Read every value below as a machine-learned estimate of what the stated method would give, not as a calculation or measurement. Some random noise has been added.

Question: For a defect pair of a vacant O site and La incorporated on the Mg sublattice in rock-salt MgO, what is the complex binding energy (neutral defects, positive if bound) in ML-estimated HSE06 hybrid DFT? Answer: 0.8 eV.
ML-estimated HSE06 hybrid DFT binding energy of the complex (> 0 is attractive) for neutral pair from neutral constituents for the P<sub>O</sub>-N<sub>i</sub> associate in θ-alumina (C2/m, No. 12): about 2.84 eV.
With ML-estimated HSE06 hybrid DFT, the binding energy (positive if they attract) (between neutral defects) for the N vacancy paired with a Cd atom occupying a B lattice site in cubic BN (F$\bar{4}$3m, cubic) is about 7.7 eV.
Our ML-estimated HSE06 hybrid DFT estimate of the binding energy (energy cost of separating the pair) for neutral defects for a defect pair of an Al monovacancy and interstitial Au (V_Al–Au_i) in B3 aluminum arsenide is about 2.9 eV.
[ML-estimated HSE06 hybrid DFT] The association energy (energy released on pairing, with all species neutral) for the Hf_Te substitutional defect adjacent to a single arsenic atom replacing Mo in monolayer MoTe₂ is about 2.2 eV.
The ML-estimated HSE06 hybrid DFT number for the binding energy (energy released on pairing) for neutral pair from neutral constituents of the (Nb(Ti) + Cu(Ti)) complex in anatase (titanium(IV) oxide) is 2.93 eV.
Our ML-estimated HSE06 hybrid DFT estimate of the binding energy Eb (energy released on pairing) for neutral pair from neutral constituents for Na on La's site next to interstitial Cu in hexagonal La2O3 (P-3m1) is 4.9 eV.
The entry for one silicon atom in place of a host S atom and the sulfur adatom side by side in monolayer WS₂ records the ML-estimated HSE06 hybrid DFT neutral-state binding energy as 2.5 eV.
With ML-estimated HSE06 hybrid DFT, the binding energy of the complex for neutral pair from neutral constituents (energy cost of separating the pair) for hafnium at an interstitial site complexed with sulfur at an interstitial site in rutile germanium(IV) oxide (P42/mnm) is about 1.7 eV.
Estimated binding energy (positive if they attract) (between neutral defects) for a defect pair of a molybdenum-on-lanthanum substitution and a tin-on-aluminum substitution in rhombohedral perovskite LaAlO₃ (ML-estimated HSE06 hybrid DFT): about 0.6 eV.
Note that the ML-estimated HSE06 hybrid DFT Eb for neutral defects (> 0 is attractive) for the complex formed by S on the O site and C at an interstitial site (S_{O}–C_{i}) in rutile SnO2 (P42/mnm) is 0.07 eV.
The binding energy of the complex (energy cost of separating the pair) for neutral pair from neutral constituents for a Sc–Bi defect pair (Scᵢ–Bi_O) in anatase (titanium(IV) oxide), according to ML-estimated HSE06 hybrid DFT, is 1.5 eV.
The predicted binding energy (positive if they attract) (between neutral defects) for Bi replacing Sb paired with Zn in an interstitial position (Bi(Sb)–Zn(i)) in GaSb, using ML-estimated HSE06 hybrid DFT, is about 0.19 eV.
We consider the Be-Sb pair (Be_Si–Sb_O) in alpha-quartz silica (P3₂21), for which the ML-estimated HSE06 hybrid DFT Eb (neutral pair from neutral constituents, positive means attraction) is about 5.5 eV.
ML-estimated HSE06 hybrid DFT binding energy (positive if they attract) (between neutral defects) for the complex formed by an interstitial Mn atom and Ru substituting for B in BN (F-43m): 0.26 eV.
ML-estimated HSE06 hybrid DFT | the C-Al pair (C_O–Alᵢ) in C-type scandium(III) oxide | binding energy Eb for neutral defects (positive if bound) | about 5.5 eV
What does ML-estimated HSE06 hybrid DFT give for the binding energy (positive if they attract) (between neutral defects) of a hydrogen–barium defect pair (Hᵢ–Ba_{Si}) in quartz (SiO₂) (P3₂21, No. 154)? about 6.8 eV.
ML-estimated HSE06 hybrid DFT predicts the binding energy (positive if bound) for neutral pair from neutral constituents for the platinum interstitial next to the fluorine interstitial in 3C-carborundum (F-43m) to be 3.1 eV.
